crystal	space group	theory	phonon free energy at 298 K [meV per atom]
Os7Mn	Fm-3m, cubic	ML-r²SCAN	-21
Sr2Ni3O3S2	Pbam	ML-r²SCAN	8
Ga4CuEr2O10	P2_1/c, monoclinic	ML-r²SCAN	40
GeNb(PO4)3	C2	ML-r²SCAN	75
GaCa2TeO6	P2_1/c, monoclinic	ML-r²SCAN	32
MgGeS2	Pm, monoclinic	ML-r²SCAN	-8
AgYS2	P2_12_12_1, orthorhombic	ML-r²SCAN	-31
C15H20N4	C2/m, monoclinic	ML-r2SCAN+rVV10	191
ZnSiAsP	Cc, monoclinic	ML-r²SCAN	8
Zn3MoN4	Pmn21	ML-r²SCAN	40
SnCaSr2Se4	P2/m, monoclinic	ML-r2SCAN+rVV10	-48
ZrTa2SnC2	R-3m	ML-r²SCAN	17
Mn4Co2Si3Ru2	P-6m2, hexagonal	ML-r²SCAN	5
CuY2Ge3	Pmm2, orthorhombic	ML-r²SCAN	-30
GaInSi2O7	R3, rhombohedral	ML-r²SCAN	68
Sc2Pt2InSb	I-42d	ML-r²SCAN	-29
AgTi2Sb4	Fd-3m	ML-r2SCAN+rVV10	-42
Ta6SiSn6Ir2Pt5	Pc	ML-r²SCAN	-29
Ca2Nb2O7	C2/m	ML-r²SCAN	36
LiCeAs2	R3m, rhombohedral	ML-r2SCAN+rVV10	-23
HfY2O5	P2_1/c, monoclinic	ML-r²SCAN	32
FeCo2(NbO4)3	C2	ML-r2SCAN+U	46
LaLiOS	Immm	ML-r²SCAN	12
ThSiC2	Cmce, orthorhombic	ML-r²SCAN	47
CaSiP2	I-42d, tetragonal	ML-r²SCAN	11
Mo2Cs3O6Cl3	P6_3/mmc, hexagonal	ML-r²SCAN	-9
potassium nickel trifluoride	P6_3/mmc, hexagonal	ML-r2SCAN+U	3
AgCu3	P42/mnm	ML-r²SCAN	-31
PdTeS2	Pmmm, orthorhombic	ML-r²SCAN	-20
ZrTeS4	P2/m, monoclinic	ML-r2SCAN+rVV10	-14
BiYGd6O12	P3, trigonal	ML-r²SCAN	15
CaPd3Al2	Pca21	ML-r²SCAN	-19